amorphous 24Ta₂O₅·34.2ZrO₂·28.8TeO₂·13La₂O₃ by ML-r2SCAN with HSE06's shift (remark: a learned potential made the glass; this method failed a lab check) → estimated Tauc gap 4.32 eV